Calculated results with some random noise added

{"formula": "monoclinic HfO2", "sg": "P21/c", "case": "Sc_Hf-F_i complex", "xc": "approximate HSE06", "remark": "the host may rearrange around Sc_Hf–F_i(-1); Sc_Hf–F_i can rearrange into a lower defect", "-1/-2 charge-state transition energy above the VBM [eV]": 1.2}